Estimates for ideal, clean interfaces

When the NbAs(101) [I41md]/SrBi2O4(100) [C2/m] interface is calculated with ML-estimated r²SCAN+rVV10 (remark: this method failed a lab check: work of separation), the work of separation is 0.65 J/m².

We ran ML-estimated r²SCAN+rVV10 on the TmMg(100) [Pm-3m]/AgGaTe2(110) [I-42d] interface (remark: this method failed a lab check: work of separation) and found that its work of separation is 2.3 J/m².

We ran ML-estimated r²SCAN+rVV10 on R-3m Bi(0001) on R-3m B6P(0001) (remark: this method failed a lab check: work of separation) and found that its work of separation is 1.51 J/m².

When I4/mmm TiAl3(112) on P63/mcm Hf5Ge3(10-10) is calculated with ML-estimated r²SCAN+rVV10, the work of separation is 3.53 J/m².

When the NiGe(001) [Pnma]/Ta2N(10-10) [P-31m] interface is calculated with ML-estimated r²SCAN+rVV10, the work of separation is 3.13 J/m².

When the Au(110) [Fm-3m]/Tc(10-10) [P63/mmc] interface is calculated with ML-estimated r²SCAN+rVV10, the work of separation is 3.27 J/m².

We ran ML-estimated r²SCAN+rVV10 on the Ba2MgWO6(110) [Fm-3m]/BP(110) [F-43m] interface and found that its work of separation is 1.32 J/m².

When RuAl(110) on Mo-ended Mo3Si(001) (A15 structure) is calculated with ML-estimated r²SCAN+rVV10 (remark: this method has passed no lab check, and failed one on pairs that react), the work of separation is 3.9 J/m².

We ran ML-estimated r²SCAN+rVV10 on Ag(111) on HfO2(110) (polar orthorhombic hafnia structure) (remark: this method failed a lab check: a work of adhesion's change between two substrates) and found that its work of separation is 1 J/m².

When the BaNb4O6(001) [P4/mmm]/Ca4Bi2O(001) [I4/mmm] interface is calculated with ML-estimated r²SCAN+rVV10 (remark: this method failed a lab check: work of separation), the work of separation is 0.95 J/m².

When the GaP(100) [F-43m]/Bi2In4S9(001) [P21/m] interface is calculated with ML-estimated r²SCAN+rVV10, the work of separation is 0.81 J/m².

When the HfB2(11-20) [P6/mmm]/ZnGa2S4(100) [I-4] interface is calculated with ML-estimated r²SCAN+rVV10 (remark: this method failed a lab check: work of separation), the work of separation is 1.54 J/m².